Predictions of a model fitted to DFT (not first-principles results)

[ML-r2SCAN+rVV10] As4 Ca3 Ga2 in C2/c: formation energy from the elements = -1.03 eV/atom